A fitted model's guesses for materials that may not exist (not simulated directly)

the BaTiO3/BiAlO3 interface grown on LaAlO3(001) was studied in an ML model of a dielectric-dependent hybrid with spin–orbit coupling (remark: this method failed a lab check), where its conduction band offset ΔE_c (positive if lower in BaTiO3) equals 0.24 eV.

The (114) surface of ZnCoGe2 in I4/mmm was studied in ML-DFT (r2SCAN), where its WF equals 4.47 eV.

Within ML-DFT (r2SCAN), NbAg3Te4 in Cm is found to have a hole effective mass m_h* of 0.64 mₑ.

Within ML-r2SCAN with HSE06 band edges, ScSi on top of GaN(10-10) (remark: this method failed a lab check) is found to have an E_c − E_F at the interface of 0.92 eV.